{"formula": "Hf₃Ti₄Os₂Ru₄", "sg": "Cmmm", "xc": "ML-r2SCAN", "energy of formation [eV per atom]": -0.77}
{"formula": "amorphous Na₂O/P₂O₅-doped SiO₂ (5.4 mol% Na₂O and 3.3 mol% P₂O₅)", "xc": "ML-r²SCAN+rVV10", "remark": "a learned potential made the glass", "formation energy [eV/atom]": -2.89}
{"formula": "monolayer PtSe2 on Fe(110)", "xc": "ML-r²SCAN+rVV10", "unrelaxed work of separation [J/m²]": 1.81}
{"formula": "KAuBi₃", "sg": "I4mm", "xc": "ML-r²SCAN+rVV10", "energy of formation [eV per atom]": -0.18}